Estimates for ideal, clean interfaces

Formula  Method  Remark  Work of separation [J m⁻²]
Ni(100)/ThS2(001)  ML-r2SCAN+rVV10  this method failed a lab check: work of separation  2.38
Sn(101)/ZrSiO4(100)  ML-r2SCAN+rVV10  this method failed a lab check: work of separation  0.59
Pnma YF3(010) on Pm-3m KHgF3(110)  ML-r2SCAN+rVV10  -  1.05
P63/mmc NiSb(0001) on P2/c InTaO4(110)  ML-r2SCAN+rVV10  this method failed a lab check: work of separation  1.73
La(001) in contact with LaOCl(001)  ML-r2SCAN+rVV10  this method failed a lab check: a work of adhesion's change between two substrates  0.61
Ag(111) in contact with α-silicon nitride-structured Si3N4(0001)  ML-r2SCAN+rVV10  this method failed its lab check  0.79
Pb(111)/KCuO2(110)  ML-r2SCAN+rVV10  this method failed a lab check: work of separation  0.54
NbRu(101)/Mn2Au(103)  ML-r2SCAN+rVV10  -  3.61